Ti5IrPd4 in P4/mmm, tetragonal was studied in ML-r2SCAN, where its predicted band gap equals 0.00 eV.